Predictions of a model fitted to DFT (not simulated directly).

With ML-r2SCAN, quasi-harmonic to first order, we obtain for Zn₂In₂Ag₃Sn₂ (Pm) a r2SCAN-calculated average linear thermal expansivity at T = 300 K of 22.4 ppm/°C.
With ML-r2SCAN, quasi-harmonic to first order, we obtain for ZrRuGa (P6̄2m) a r2SCAN-calculated average linear thermal expansivity at T = 300 K of 8.5 ppm/°C.
With ML-r2SCAN, quasi-harmonic to first order, we obtain for Sc₂U₁₇ (R3̄m) a r2SCAN-calculated average linear thermal expansivity at T = 300 K of 9.0 ppm/°C.
With ML-r2SCAN+rVV10, quasi-harmonic to first order, we obtain for InAl₂N₃ (Cc) a r2SCAN-calculated average linear thermal expansivity at T = 300 K of 3.3 ppm/°C.
Calculations on LaRu₂Al₂Ge (P4/mmm) with ML-DFT-r2SCAN yield an average linear thermal expansion coefficient at 300 K of 8.5 ppm/°C.
Calculations on ScTi₂Cu₃ (P3̄m1) with ML-r2SCAN, quasi-harmonic to first order yield a r2SCAN-calculated average linear thermal expansivity at T = 300 K of 11.6 ppm/°C.
Calculations on Pt₃₁GeS₃₂ (Ima2) with ML-r2SCAN, quasi-harmonic to first order yield a r2SCAN-calculated average linear thermal expansivity at T = 300 K of 4.4 ppm/°C.
With ML-r2SCAN, quasi-harmonic to first order, we obtain for Hf3Ni2Si3 (Cmcm) a r2SCAN-calculated average linear thermal expansivity at T = 300 K of 8.0 ppm/°C.
Calculations on La₂ScO₃ (Immm) with ML-r2SCAN, quasi-harmonic to first order yield a r2SCAN-calculated average linear thermal expansivity at T = 300 K of 9.8 ppm/°C.
With ML-r2SCAN+rVV10, we obtain for AlCr8Ge7S24 (P-1) an average linear thermal expansion coefficient at 300 K of 9.3 ppm/°C.
Calculations on TaSn4 (C2/c) with ML-DFT-r2SCAN yield an average linear thermal expansion coefficient at 300 K of 11.8 ppm/°C.
With ML-r2SCAN, quasi-harmonic to first order, we obtain for Rh₃Al (Pm3̄m) a r2SCAN-calculated average linear thermal expansivity at T = 300 K of 9.8 ppm/°C.
Calculations on VAsO₃ (Pnma) with ML-r2SCAN, quasi-harmonic to first order yield a r2SCAN-calculated average linear thermal expansivity at T = 300 K of 8.7 ppm/°C.
With ML-r2SCAN, quasi-harmonic to first order, we obtain for MgSc₃Hg₃S₁₀ (P3̄1c) a r2SCAN-calculated average linear thermal expansivity at T = 300 K of 11.5 ppm/°C.
Calculations on LaSi₂P₂ (I4/mmm) with ML-r2SCAN, quasi-harmonic to first order yield a r2SCAN-calculated average linear thermal expansivity at T = 300 K of 11.0 ppm/°C.
With ML-r2SCAN, quasi-harmonic to first order, we obtain for Ba2GeO4 (Pnma) a r2SCAN-calculated average linear thermal expansivity at T = 300 K of 14.8 ppm/°C.
With ML-r2SCAN, quasi-harmonic to first order, we obtain for Y2Au4Zn (C2/m) a r2SCAN-calculated average linear thermal expansivity at T = 300 K of 15.1 ppm/°C.
Calculations on InY7N8 (Cm) with ML-DFT-r2SCAN yield an average linear thermal expansion coefficient at 300 K of 8.2 ppm/°C.
Calculations on MnV2Te4 (C2/m) with ML-r2SCAN, quasi-harmonic to first order yield a r2SCAN-calculated average linear thermal expansivity at T = 300 K of 15.3 ppm/°C.
With ML-DFT-r2SCAN, we obtain for Y₄Sc₈Si₃N₉ (P6₃/mmc) an average linear thermal expansion coefficient at 300 K of 8.0 ppm/°C.
With ML-r2SCAN, quasi-harmonic to first order, we obtain for HfRuC (P6̄2m) a r2SCAN-calculated average linear thermal expansivity at T = 300 K of 6.5 ppm/°C.
Calculations on Be₂Al₃BS₈ (I4/mcm) with ML-r2SCAN+rVV10 yield an average linear thermal expansion coefficient at 300 K of 7.6 ppm/°C.
With ML-DFT-r2SCAN, we obtain for PtSb₂ (Pnnm) an average linear thermal expansion coefficient at 300 K of 8.6 ppm/°C.
Calculations on Ag₂HgGeS₄ (I4̄2m) with ML-DFT-r2SCAN yield an average linear thermal expansion coefficient at 300 K of 6.4 ppm/°C.